A fitted model's guesses for real and hypothetical materials (not first-principles results):

Calculations on the (310) surface of NdPd3S4 (Pm-3n) with ML-r²SCAN yield a surface energy of 0.90 J/m². With ML-r²SCAN, we obtain for the (001) ScTaO4 surface (P2_1) a surface energy of 1.30 J/m². Calculations on the (001) surface of Hf6ReZn5 (Cmmm) with ML-r²SCAN yield a surface energy of 2.07 J/m². Calculations on the (211) Mg5Pd6Ag4Cr16 surface (F-43m) with ML-r²SCAN yield a surface energy of 1.54 J/m². Calculations on the (010) IrPdSi2 surface (Pmc2_1) with ML-r²SCAN yield a surface energy of 1.83 J/m². Calculations on the (010) In5Hg2Bi5 surface (C2/m) with ML-RPBE yield a surface energy of 0.12 J/m². Calculations on the (111) YAg6O8Cl surface (Fm-3m) with ML-r²SCAN yield a surface energy of 0.72 J/m². Calculations on the (110) full-Heusler MnCo2As surface with ML-r²SCAN yield a surface energy of 1.51 J/m². With ML-r²SCAN+rVV10, we obtain for the (110) Ta12WO33 surface (C2) a surface energy of 1.26 J/m². With ML-r²SCAN, we obtain for the (210) MgCu2-type ThRu2 surface a surface energy of 1.84 J/m². Calculations on the (131) surface of Ni3V4 (C2/m) with ML-r²SCAN yield a surface energy of 2.42 J/m². With ML-r²SCAN, we obtain for the (120) La4ZnNi7Ag2Sn6 surface (Amm2) a surface energy of 1.13 J/m².